Neither calculated nor measured, every value below is a machine-learned model's estimate of what the named method would find. Some random noise has been added.

Going by ML-HSE06, the pair binding energy for Ru on the Zr sublattice directly beside one Sr atom in place of a host Zr atom in monoclinic ZrO2 (remark: all defects neutral) should be about 0.6 eV.
Result for Sb on the Ge sublattice where Lu3Si5 meets Ge(110) (remark: an idealized interface), ML-r2SCAN level, energy of segregation (dopant at the optimal interface site minus dopant in the semiconductor): -1.3 eV.
Going by ML-r2SCAN, the bulk-to-interface transfer energy (dopant energy at the best interface site minus that in the semiconductor) for a single Al atom replacing Ge at the junction of PtIn2 and Ge(001) (remark: an idealized interface) should be -1.01 eV.
According to ML-r2SCAN, the segregation energy (energy change on moving the dopant from inside the semiconductor to its most stable interface site) for the Al_i defect sitting between the amorphous Ba0.8La0.2O1.1 film and the Si(001) surface (remark: an idealized interface; a learned potential made the glass) equals -3.38 eV.
The table lists the ML-r2SCAN interfacial work of separation (both surfaces relaxed, impurity retained by the one that binds it more strongly) for the Pd(111)/KTaO3(110) (cubic perovskite structure) interface after the addition of F at an areal density of 8.9 nm^-2 (remark: not checked against measurements) as 1.6 J/m2.
[ML-HSE06] The pair binding strength (energy by which the neutral pair lies below its separate neutral constituents) for substitutional vanadium on the Zn site paired with the Na interstitial at nearest-neighbour distance in ZnS (F-43m) is 0.5 eV.
The neutral binding energy (referenced to the two isolated neutral defects, positive if pairing is favoured) obtained with ML-HSE06 for an interstitial Mo atom with the Zn_i defect as its nearest neighbour in silicon is 0.7 eV.
[ML-HSE06] The neutral complex binding energy for Bi occupying one Ge site and an interstitial W atom in adjacent positions in the Ge lattice is -0.1 eV.
